# Properties predicted by machine learning for possibly hypothetical materials (not simulated directly)

Zn3B2In4Se12 in Cmmm | ML-r2SCAN+rVV10 | incompressibility 48.3 GPa
amorphous Ge18Se74S8 | ML-r2SCAN+rVV10 (remark: a learned potential made the glass) | Young's modulus 12.3 GPa
amorphous As41S26Te33 | ML-r2SCAN with HSE06's shift (remark: a learned potential made the glass; this method failed a lab check) | predicted Tauc gap 0.99 eV
KZn3P3O8F6 in C2/c | ML-r2SCAN+U | predicted band-gap energy 5.11 eV
bilayer 1T′-HfTe2 | ML-r2SCAN+rVV10 (remark: this method failed a lab check) | ideal work of separation 0.310 J/m^2
Pb(111)/Sr-terminated SrHfO3(010) | ML-r2SCAN+rVV10 with HSE06 band edges | electron barrier height 2.75 eV
Ta3In3P2O17 in P1 | ML-r2SCAN+rVV10 | effective mass of electrons 0.93 m_e
Sc3CoGa2Al9 in P4/mmm | ML-r2SCAN | modulus of rigidity (G) 74 GPa